Estimates from a network trained on simulations for known or invented materials

| formula | theory | remark | density [g/cm3] |
|---|---|---|---|
| amorphous Ta53Nb41Ba6 oxide | ML-r2SCAN+rVV10 | a learned potential made the glass | 5.99 |
| amorphous silicon tungsten oxide (W/(Si+W) = 0.1) | ML-r2SCAN+rVV10 | a learned potential made the glass | 2.70 |
| amorphous SiGaZnOx (Si:Ga:Zn = 43:41:16) | ML-r2SCAN+rVV10 | a learned potential made the glass | 3.69 |
| amorphous Sn53W26N21 oxide | ML-r2SCAN+rVV10 | a learned potential made the glass | 5.85 |
| amorphous Y51Pb49 oxide | ML-r2SCAN+rVV10 | a learned potential made the glass | 6.80 |
| amorphous Ni–B (43 at.% Ni and 57 at.% B) | ML-r2SCAN meta-GGA | a learned potential made the glass | 6.63 |
| amorphous Si-Y-O-N (cation ratio Si:Y = 83:17, N/(N+O) = 0.13) | ML-r2SCAN+rVV10 | a learned potential made the glass | 2.91 |
| amorphous Ge-Y-La-O-N (cation ratio Ge:Y:La = 39:38:23, N/(N+O) = 0.42) | ML-r2SCAN+rVV10 | a learned potential made the glass | 5.40 |
| amorphous Fe72Ge28 oxide | ML-r2SCAN+rVV10 | a learned potential made the glass | 4.83 |
| amorphous Al56Y25Si19 oxide | ML-r2SCAN+rVV10 | a learned potential made the glass | 3.57 |
| amorphous Si-W-O-N (cation ratio Si:W = 82:18, N/(N+O) = 0.88) | ML-r2SCAN+rVV10 | a learned potential made the glass | 4.39 |
| amorphous As34Ge17Te49 | ML-r2SCAN+rVV10 | a learned potential made the glass | 5.24 |
| amorphous hafnium titanium oxide (Hf0.83Ti0.17O2) | ML-r2SCAN+rVV10 | a learned potential made the glass | 8.67 |
| amorphous Ge–Te–S (10 at.% Ge, 33 at.% Te and 57 at.% S) | ML-r2SCAN+rVV10 | a learned potential made the glass | 3.76 |
| amorphous Te89Lu11 oxide | ML-r2SCAN+rVV10 | a learned potential made the glass | 5.84 |
| amorphous Ge31As23Sb19Se27 | ML-r2SCAN+rVV10 | a learned potential made the glass | 5.13 |
| amorphous As14Ga13Ge6Ta67 | ML-r2SCAN+rVV10 | a learned potential made the glass | 13.75 |
| amorphous Nb66Ta28W6 oxide | ML-r2SCAN+rVV10 | a learned potential made the glass | 5.03 |
| amorphous Hf50Ta42Bi8 oxide | ML-r2SCAN+rVV10 | a learned potential made the glass | 8.70 |
| amorphous Ge–Te–Se (45 at.% Ge, 28 at.% Te and 27 at.% Se) | ML-r2SCAN+rVV10 | a learned potential made the glass | 5.11 |
| amorphous Al36La35Fe29 oxynitride with 39% N | ML-r2SCAN+rVV10 | a learned potential made the glass | 5.07 |
| amorphous Ni57Nb43 oxide | ML-r2SCAN+rVV10 | a learned potential made the glass | 5.06 |
| amorphous Zr–Fe–B (52 at.% Zr, 37 at.% Fe and 11 at.% B) | ML-r2SCAN meta-GGA | a learned potential made the glass | 6.80 |
| amorphous Si–S (21 at.% Si and 79 at.% S) | ML-r2SCAN+rVV10 | a learned potential made the glass | 2.05 |
| amorphous Si-Al-B-O-N (cation ratio Si:Al:B = 70:17:13, N/(N+O) = 0.32) | ML-r2SCAN+rVV10 | a learned potential made the glass | 2.56 |
| amorphous Fe–Ta–Si–B (28 at.% Fe, 4 at.% Ta, 47 at.% Si and 21 at.% B) | ML-r2SCAN meta-GGA | a learned potential made the glass | 5.77 |
| amorphous Sn67Hf33 oxide | ML-r2SCAN+rVV10 | a learned potential made the glass | 7.48 |
| amorphous lanthanum titanium oxide (Ti/(La+Ti) = 0.18) | ML-r2SCAN+rVV10 | a learned potential made the glass | 5.93 |
| amorphous As17Sb4Te58Sn21 | ML-r2SCAN+rVV10 | a learned potential made the glass | 5.82 |
| amorphous Ca–B (55 at.% Ca and 45 at.% B) | ML-r2SCAN meta-GGA | a learned potential made the glass | 2.07 |
| amorphous Ca–Zr–Ge–Se (50 at.% Ca, 6 at.% Zr, 22 at.% Ge and 22 at.% Se) | ML-r2SCAN+rVV10 | a learned potential made the glass | 3.24 |
| amorphous Si–Sb–Te (19 at.% Si, 6 at.% Sb and 75 at.% Te) | ML-r2SCAN+rVV10 | a learned potential made the glass | 4.97 |